## rhombohedral Sb in R-3m, scandium dissolved at low concentration
ML-r2SCAN+rVV10 results
solution enthalpy referenced to the pure solute element: -0.7 eV

## face-centered cubic Pt, molybdenum dissolved at low concentration
ML-r²SCAN results
solution enthalpy referenced to the pure solute element: -1.8 eV